# Machine-learning estimates for known or invented materials (not first-principles results)

triclinic GaO12STaV2 (P-1); ML-r²SCAN shifted to the HSE06 gap; birefringence at 589 nm: 0.115
tetragonal AgCl6FeIn (P4_2nm); ML-r²SCAN+U shifted to the HSE06 gap; refractive index at 589 nm (along c): 1.94
orthorhombic Ba2HoP (Pnma); ML-r²SCAN (remark: probably metallic, and in good metals electrons carry most of the heat); minimum lattice thermal conductivity: 0.288 W/(m K)
monoclinic Ag2O8PoTe2 (P2_1/c); ML-r²SCAN+SOC; conduction spin splitting: 0.0 meV
tetragonal Ir5NiV4 (P4/mmm); ML-r²SCAN; states at Fermi level with spin-orbit coupling: 0.91 per eV per atom
Ga8P3OTe4 (R-3m); ML-r²SCAN+rVV10; interband ε2 (0.75 eV): 9.1
orthorhombic C2Cl4O7Pb3S (Cmm2); ML-r²SCAN+rVV10 shifted to the HSE06 gap; refractive index at 589 nm: 2.00
orthorhombic F5PrSn (Immm); ML-r²SCAN; electron mass (along c): 1.91 m_e
BaY2NiO5 (Immm); ML-r²SCAN; density: 6.11 g/cm³
F-43m gallium nitride (110) covered by P6_3/mmc magnesium(0001); ML-r²SCAN+rVV10 with HSE06 band edges (remark: this method failed a lab check); hole barrier: 2.03 eV
tetragonal Cu6In6Zr (P4_3); ML-r²SCAN; predicted band gap with spin-orbit coupling: 0.00 eV
tetragonal P3Pd4Sr (P4/mmm); ML-r²SCAN; interband ε2 (1.5 eV): 11.5
orthorhombic Li5Pd2Zn5 (Immm); ML-r²SCAN; interband ε2 (2 eV): 5.04
HfGaZnV (F-43m); ML-r²SCAN; wavelength (dip in reflectance): 506 nm
monoclinic Al8CuO36Si10Sr3 (C2); ML-HSE; predicted least direct gap: 4.15 eV
tetragonal AgCa2GaTe4(101) (I-42m), from the bulk band edges; ML-r²SCAN+rVV10; electron affinity: 3.36 eV